ML-r²SCAN predicts that intermetallic SrZn2Ga2 (I4/mmm) has a lowest plasmon of 12.3 eV.

ML-r²SCAN predicts that intermetallic CoHg2 (P4/mmm) has a lowest plasmon of 10.3 eV.

ML-r²SCAN gives Ba3Rh2Zn (P21/c) a lowest plasmon of 7.7 eV.

ML-r²SCAN gives intermetallic Mg2TiPd16 (P-3m1) a lowest plasmon of 8.3 eV.